Estimates from a network trained on simulations for real and hypothetical materials (not first-principles results).

## AgLaTeS (space group Cc), V_Ag
ML-r2SCAN+rVV10 with HSE06 band edges results
remark: further charges may be stable
acceptor ionization energy (0/1-): 0.03 eV

## CuCd2InSe4 (space group I-42m), neutral Cu vacancy, Cu-rich
ML-r²SCAN results
E_form: 0.58 eV

## Sc2Co4ZnAl (space group P4/mmm), (101) surface
ML-r²SCAN results
γ_surf: 1.96 J m⁻²

## Ba4Ca3Ge9S16 (space group P4/mmm), V_S, in the growth that favours it most
ML-r2SCAN+rVV10 with HSE06 band edges results
remark: further charges may be stable
formation energy with the Fermi level at midgap: 1.23 eV

## amorphous Si-Y-Ti-O (cation ratio Si:Y:Ti = 79:15:6)
ML-r²SCAN results
remark: a learned potential made the glass
total dielectric constant (electronic + ionic): 5.87

## V4O (space group P2/c)
ML-r²SCAN results
modulus of rigidity (G): 89 GPa

## TlLi4S3 (space group P4/mmm), (100) surface
ML-r²SCAN results
electron work function: 4.62 eV

## SrPtZr (space group P63/mmc), migration of the Sr vacancy, path: the easiest
ML-r2SCAN on a learned potential's paths results
migration barrier: 0.59 eV

## HgCd2Se3 (space group Cc), N on Se's site
ML-r2SCAN+rVV10 with HSE06 band edges results
remark: further charges may be stable
acceptor ionization energy (0/1-): 0.07 eV

## RbSmS2(0001) [R-3m]/GaAs(110) [F-43m] stack, lattice match 4
ML-r2SCAN+rVV10 results
remark: this method failed a lab check
work of separation: 0.21 J m⁻²

## Ti3Al(10-10) [P63/mmc]/Mg2Ge(111) [Fm-3m] interface
ML-r2SCAN+rVV10 with HSE06 band edges results
remark: this method failed a lab check
φ_Bn: 0.03 eV

## a-SiO2/a-HfO2 (oxide layer: 50% Bi + 50% Yb)
ML-r²SCAN results
remark: a learned potential made the glass; this method failed a lab check; the HfO2 is largely crystalline
shift in threshold voltage: -0.540 V